Properties predicted by machine learning for possibly hypothetical materials (not calculations).

With ML-r2SCAN meta-GGA, we obtain for Ca3Ni2P3 (Cmcm, No. 63) a plasma frequency ωp of 2.42 eV.